# Surrogate-model predictions for possibly hypothetical materials (not first-principles results)

[ML-r2SCAN with hybrid band edges] amorphous Mg0.8Ta0.2O1.11N0.12 on Si (remark: a learned potential made the glass; this method failed a lab check): CBO (Mg0.8Ta0.2O1.11N0.12 relative to Si) = 1.39 eV
[ML-r2SCAN with hybrid band edges] amorphous La1O1.29N0.14 on Si (remark: a learned potential made the glass; this method failed a lab check): CBO (La1O1.29N0.14 relative to Si) = 1.31 eV
[ML-r2SCAN with hybrid band edges] a-LuPrO3/InAs gate stack (remark: a learned potential made the glass; this method failed a lab check; 4f levels left out): CBO (LuPrO3 relative to InAs) = 3.17 eV
[ML-r2SCAN with hybrid band edges] a-P0.5Sc0.5O1.71N0.19/GaSb gate stack (remark: a learned potential made the glass; this method failed a lab check): CBO (P0.5Sc0.5O1.71N0.19 relative to GaSb) = 3.11 eV